Surrogate-model predictions for known or invented materials

formula; symmetry; method; incompressibility K [GPa]
SrTiSb2; R-3m; ML-r2SCAN+rVV10; 56
Ta4InC2As; P-6m2; ML-r2SCAN meta-GGA; 200
Rb3NaMo2O8; P-3m1; ML-r2SCAN meta-GGA; 30
EuNi9In2; P4/mbm; ML-r2SCAN meta-GGA; 145
Au2Pt; Fd-3m; ML-r2SCAN meta-GGA; 186
YPt2Ag6; P6/mmm; ML-r2SCAN meta-GGA; 116
Ti3GeCF; P-3m1; ML-r2SCAN meta-GGA; 142
Li2TaAl; P2/m; ML-r2SCAN meta-GGA; 57
Nb2WMo2O14; C2/c; ML-r2SCAN+rVV10; 71
Au3Zn; P-6; ML-r2SCAN meta-GGA; 142
Sc6N2Sb3; I4/mmm; ML-r2SCAN meta-GGA; 91
La13ReP3At6Br12; P-3m1; ML-r2SCAN+rVV10; 23
Sr11Al14O32; C2; ML-r2SCAN meta-GGA; 90
ScO3C3; P63/mmc; ML-r2SCAN meta-GGA; 91
Bi2Pb3S8; C2/m; ML-r2SCAN+rVV10; 38
La2Ir4Ga3Sb; P-4m2; ML-r2SCAN meta-GGA; 143
Li6YBi2B3O12; P21/c; ML-r2SCAN meta-GGA; 72
ordered Cd0.5Hg0.5Te; P3221; ML-r2SCAN+rVV10; 27
Hf2CoRh3Sr4; P-4m2; ML-r2SCAN meta-GGA; 45
Si4Zn2GaGe; P4/mmm; ML-r2SCAN meta-GGA; 80
GaNi2RhB; P4/mmm; ML-r2SCAN meta-GGA; 206
CaMg4Fe4Ge4Pt; P1; ML-r2SCAN meta-GGA; 82
MgAu3Al; P21/m; ML-r2SCAN meta-GGA; 107
Nd3Cu3Sb4; I-43d; ML-r2SCAN meta-GGA; 81
Er4Bi2AsN2; I-4m2; ML-r2SCAN+rVV10; 55
Zr2Al26Cr4Ir3Pt3; Pmm2; ML-r2SCAN meta-GGA; 133
MnPd5Zn4; P4/mmm; ML-r2SCAN meta-GGA; 158
LTO Nd2NiO4; -; ML-r2SCAN+U; 156
InTlSe3; Cc; ML-r2SCAN+rVV10; 21
MgCoMnOs; P4mm; ML-r2SCAN meta-GGA; 119
Cs3LuAs2; Ibam; ML-r2SCAN+rVV10; 17
MgGeN2; I-42d; ML-r2SCAN meta-GGA; 162